Surrogate-model predictions (not first-principles results):

monoclinic BaLaGaO₄ in C2/c by ML-r2SCAN meta-GGA -> elastic stiffness C13 67 GPa